Estimated by a model fitted to DFT

film of yttrium monosilicide (001) on Nb3Si (100) / estimated r2SCAN+rVV10 / work of separation (WoS): 2.9 J m-2
I-42m Ag2BaGeS4(100) on I4122 CdAs2(100) / estimated r2SCAN+rVV10 / work of separation (WoS): 0.62 J m-2
film of lithium (100) on yttrium diboride (11-20) / estimated r2SCAN+rVV10 / work of separation (WoS): 1.71 J m-2
NiAl(110) on Al-ended Ta2AlC(0001) (211 MAX structure) / estimated r2SCAN+rVV10 (remark: this method has passed no lab check, and failed one on pairs that react) / interfacial cleavage energy: 3.12 J m-2
I4/mmm Na2HgO2(110) on F-43m GaAs(110) / estimated r2SCAN+rVV10 / work of separation (WoS): 0.47 J m-2
film of trinickel diselenide (10-11) on holmium arsenide (100) / estimated r2SCAN+rVV10 / work of separation (WoS): 1.61 J m-2
R-3c LaCuO3(10-14) on P63/mmc Ti2AlC(0001) / estimated r2SCAN+rVV10 / work of separation (WoS): 7.48 J m-2
P6/mmm MgB2(10-10) on Cmcm YGe(010) / estimated r2SCAN+rVV10 / work of separation (WoS): 2.7 J m-2
film of cerium (001) on strontium stannate (001) / estimated r2SCAN+rVV10 (remark: this method failed a lab check: a work of adhesion's change between two substrates) / interfacial cleavage energy: 3.69 J m-2
film of Th2N2Te (101) on digallium pentatelluride (100) / estimated r2SCAN+rVV10 / work of separation (WoS): 0.59 J m-2
film of aluminum nitride (10-10) on SrCaGe (101) / estimated r2SCAN+rVV10 / work of separation (WoS): 1.87 J m-2
P63/mmc Ti2AlN(0001) on R-3m KErTe2(10-14) / estimated r2SCAN+rVV10 (remark: this method failed a lab check: work of separation) / work of separation (WoS): 1.67 J m-2